crystal; symmetry; case; theory; remark; result
amorphous Ga45In27Sn16La12 oxide; -; -; ML-DFT (r2SCAN); a learned potential made the glass; static k value 14.9
Ag2BaSnS4(001) deposited on Sr2NI(0001); -; -; ML-r²SCAN+rVV10 with HSE06 band edges; -; VBO (Ag2BaSnS4 relative to Sr2NI) 0.87 eV
NaErO2; I41/amd; (103) surface, from the bulk band edges; ML-DFT (r2SCAN); 4f levels left out; VBM depth below vacuum 4.80 eV
junction between Si0.09375Ge0.875Sn0.03125 and ZnTe0.3125Se0.6875 on Ge(110); -; -; ML-HSE06 + SOC; this method failed a lab check; CBO (ZnSe0.6875Te0.3125 relative to Si0.09375Ge0.875Sn0.03125) 0.22 eV
triclinic Sr5Nb2O10; #2; -; ML-DFT (r2SCAN); -; static dielectric constant 25.1
monoclinic La6Sb3TeSe2; #12; -; ML-r²SCAN+rVV10; -; plasma frequency 3.44 eV
Xe(110) deposited on Ba2ZrO4(001), fit 2; -; -; ML-r²SCAN+rVV10 with HSE06 band edges; -; VBO (Xe relative to Ba2ZrO4) -3.32 eV
amorphous Y49Ti32Sb19 oxide; -; -; ML-DFT (r2SCAN); a learned potential made the glass; ΔE_form -3.12 eV per atom
Ge(111) deposited on WSe2(0001); -; -; ML-r²SCAN+rVV10 with HSE06 band edges; -; VBO (Ge relative to WSe2) 0.55 eV
orthorhombic AgCrGeS4; #74; -; ML-hybrid DFT (HSE06); -; high-frequency dielectric constant 8.4
Zn2Cd3CuHg4S10; P222; -; ML-r²SCAN+rVV10; -; shear modulus 17.1 GPa
amorphous Si60Sc25Ta15 oxide; -; -; ML-DFT (r2SCAN); a learned potential made the glass; ΔE_form -3.08 eV per atom
(211)-oriented tetragonal Mg2SnGeP4 surface; #82; -; ML-DFT (r2SCAN); -; surface energy per unit area 0.88 J/m2
orthorhombic Ag3AsO4; #31; F on the O site (FO); ML-hybrid DFT (HSE06); further charges may be stable; (0/+) CTL above the VBM 1.30 eV
MgBr2(0001)/BaZrN2(001) stack; -; -; ML-r²SCAN+rVV10; this method failed a lab check; W_sep 0.25 J/m2
(001)-oriented tetragonal Al10Cu3SnRu8Pt3 surface; #123; -; ML-DFT (r2SCAN); -; WF 4.54 eV
(10-11)-oriented rhombohedral NaZnCl3 surface; #148; -; ML-DFT (r2SCAN); -; surface energy per unit area 0.21 J/m2
junction between Ga0.625Al0.375As and Al0.625Ga0.375As0.6875Sb0.3125 on GaAs(001); -; -; ML-HSE06 + SOC; this method failed a lab check; CBO (Al0.625Ga0.375As0.6875Sb0.3125 relative to Al0.375Ga0.625As) -0.08 eV
NbC(100)/AgGaTe2(110); -; -; ML-r²SCAN+rVV10 with HSE06 band edges; this method failed a lab check; n-SBH 0.61 eV
(102)-oriented triclinic Mg6CuAgPd surface; #2; -; ML-DFT (PBEsol); -; surface energy per unit area 0.98 J/m2
Sm2Al3Fe21Pt; Fmmm; -; ML-DFT (r2SCAN); -; shear modulus 63 GPa
monoclinic KSbO2; #9; -; ML-r²SCAN and r²SCAN+rVV10; -; static dielectric constant 8.6
tetragonal ordered Mg0.5Cd0.5Se; #115; neutral Cd vacancy defect (VCd), Cd-rich conditions; ML-r²SCAN+rVV10; -; formation energy E_f 4.19 eV
trigonal Fr3MnNi3Au3Br14; #156; -; ML-r²SCAN+U+rVV10; -; effective hole mass 1.87 mₑ